Estimates for ideal, clean interfaces

- Cu$_{3}$Al(001) (Pmmn) on an AlN(10$\bar{1}$0) (P6$_{3}$mc) substrate: ML-predicted r²SCAN+rVV10 (remark: this method failed a lab check: work of separation) work of separation 2.26 J/m²
- ZnS(111)B (F$\bar{4}$3m) on a Cs$_{2}$TeCl$_{6}$(111) (Fm$\bar{3}$m) substrate: ML-predicted r²SCAN+rVV10 work of separation 0.47 J/m²
- PbI$_{2}$(0001) (P6$_{3}$mc) [4H polytype] on a NaErS$_{2}$(10$\bar{1}$4) (R$\bar{3}$m) substrate: ML-predicted r²SCAN+rVV10 work of separation 0.23 J/m²
- PtCoO$_{2}$(0001) (R$\bar{3}$m) on a Cu$_{2}$CdGeTe$_{4}$(110) (I$\bar{4}$2m) substrate: ML-predicted r²SCAN+rVV10 (remark: this method failed a lab check: work of separation) work of separation 3.23 J/m²